Estimates, from a fitted model

compound | ML-estimated fusion temperature [K]
Cl9 Li3 Sc2, 781
SnIr2, 1741
Ho2 I7 K1, 913
Y2Pt, 1742
Al2 Bi2 Br18 Cu3, 507
Rh2CoP, 1496
Ba0.99Hg0.01O, 2150
Ti0.92Al0.08Ru, 2241
Ag16 Ge2 Te14 Zr1, 976
S1 Te1, 589
Ni8 Rh1, 1691
Br4 Ca1 Cd2 Cl2, 827
Sb0.1Bi0.9SeI, 801
PSI3, 433
As6 Cd2 O19 Sn1, 1198
vanadium pentachloride, 319